The point defect Fe(Mg) in MgCrO4 in Cmcm, #63 was studied in ML-r²SCAN with HSE06 band edges (remark: further charges may be stable), where its transition level above valence band (+1/0) equals 2.41 eV.